## RbBa2Sr2Ag7 [P3m1]
ML-r²SCAN results
lowest plasma frequency: 2.3 eV

## ReGe53 [F-43m, No. 216]
ML-r²SCAN results
bulk over shear modulus: 1.5